Predictions of a model fitted to DFT for possibly hypothetical materials

Calculations on a lanthanum-on-strontium substitution (LaSr) in BaSr4Au2O8 [I4/mmm, no. 139] with ML-HSE (remark: further charges may be stable) yield a transition level above valence band (+1/0) of 2.41 eV.